an ML model of a learned potential predicts that non-crystalline SiAsSeS (atomic ratio Si:As:Se:S = 18:8:46:28) has a density of 2.95 g/cm³.

an ML model of a learned potential predicts that amorphous Si76Ta15Al9 oxynitride with 20% N has a density of 3.28 g/cm³.

an ML model of a learned potential gives non-crystalline Ga–Al–O–N (23.6 at.% Ga, 17.8 at.% Al, 51.6 at.% O and 7 at.% N) a density of 3.78 g/cm³.

an ML model of a learned potential gives non-crystalline Si–Al–Ta–O (19.2 at.% Si, 8.4 at.% Al, 6.1 at.% Ta and 66.3 at.% O) a density of 3.20 g/cm³.

an ML model of a learned potential predicts that non-crystalline Si–Ti–Y–O (23.6 at.% Si, 7.8 at.% Ti, 2.4 at.% Y and 66.3 at.% O) has a density of 2.62 g/cm³.

an ML model of a learned potential predicts that amorphous Sb42Al31Sr27 oxide has a density of 4.13 g/cm³.

an ML model of a learned potential predicts that amorphous Ge8Ga7Te85 has a density of 5.55 g/cm³.

an ML model of a learned potential gives amorphous Ge40Si11Ga4Te14S31 a density of 3.79 g/cm³.

an ML model of a learned potential predicts that non-crystalline GeAsS (atomic ratio Ge:As:S = 20:33:47) has a density of 3.26 g/cm³.

an ML model of a learned potential predicts that non-crystalline GeSiS (atomic ratio Ge:Si:S = 18:19:63) has a density of 2.15 g/cm³.

an ML model of a learned potential predicts that amorphous Sb29Ga7S29Si35 has a density of 3.83 g/cm³.

an ML model of a learned potential gives amorphous Si62Ti20Cu18 oxide a density of 2.66 g/cm³.